README: all listed values are machine-learned estimates of what the stated method would give and should not be cited as calculations or measurements. Some random noise has been added.

Within the surrogate DFT-HSE06 approximation, the Eb (neutral defects, energy released on pairing) for the Sn-S pair (Sn_B–S_N) in BN (F-43m, no. 216) takes the value -0.4 eV.
We report the surrogate DFT-HSE06 binding energy (positive if they attract) (between neutral defects) for chromium in an interstitial position neighboring calcium-site copper (Cr_{i}–Cu_{Ca}) in fluorite calcium fluoride as 7.29 eV.
Modelling a substitutional P atom at the NbGe₂/Si(110) interface (remark: an idealized interface) with surrogate DFT-r2SCAN, one finds that the segregation energy (negative when the best interface site is more stable than a site inside the semiconductor) is -0.7 eV.
For reference, the surrogate DFT-HSE06 interstitial trapping energy for the vacancy-centred Zn4V cluster in diamond cubic silicon (Fd-3m) with a single F interstitial attached (remark: all defects neutral) is about 2.8 eV.
Based on surrogate DFT-HSE06, the pairing energy for neutral pair from neutral constituents (isolated defects minus complex) for Ag on Cu's site next to N on O's site in Cu2O (Pn-3m) is estimated at 0.08 eV.
The binding energy (positive if they attract) (between neutral defects) for a copper–scandium defect pair (Cu_Cd–Scᵢ) in zinc-blende cadmium telluride (F4̄3m), according to surrogate DFT-HSE06, is 2.2 eV.
If you need the attachment energy (one extra neutral interstitial joining a neutral cluster, positive if bound) for a single N interstitial added to the vacancy-dopant cluster SbV in diamond cubic Si (Fd-3m), surrogate DFT-HSE06 gives 3.9 eV.
As for the PV complex in elemental silicon after capturing one Al atom in an interstitial position, the neutral-interstitial binding energy with surrogate DFT-HSE06 comes out at 5.97 eV.
We report the surrogate DFT-HSE06 pairing energy (positive means attraction) for neutral defects for interstitial Au next to interstitial Pt in diamond-cubic Ge (Fd-3m) as 1.2 eV.
Surrogate DFT-r2SCAN puts the dopant segregation energy (best interface site relative to the semiconductor interior, negative if the interface is preferred) for interstitial B at the interface between amorphous Tm₀.₇Al₀.₃O₀.₉₁N₀.₃₉ and SiGe₃(001) (remark: an idealized interface; a learned potential made the glass) at about -3.3 eV.
We consider S substituting for Si at the buried interface of Mo₃Si-covered Si(111) (remark: an idealized interface), for which the surrogate DFT-r2SCAN minimum segregation energy (interface minus semiconductor interior, at the most favourable site) is -2.9 eV.
As for a Zr dopant on a Ga site complexed with a Zn interstitial in CuAu-I ordered In0.5Ga0.5As (#115, an ordered alloy), the association energy (> 0 is attractive) for neutral defects with surrogate DFT-HSE06 comes out at 0.5 eV.
When the Ag(111)-on-wolframite-structured InTaO₄(010) interface carrying O at a dose of 4.7e14 cm^-2 (remark: not checked against measurements) is treated with surrogate DFT-r2SCAN, the relaxed film-substrate work of separation is 0.87 J/m^2.
In this work, the segregation energy (dopant energy at the best interface site minus that inside the semiconductor) for the Zr_i defect at the junction of AuZn (relaxed from COD 1510322) and Ge(100) (remark: an idealized interface) at the surrogate DFT-r2SCAN level is -2.3 eV.
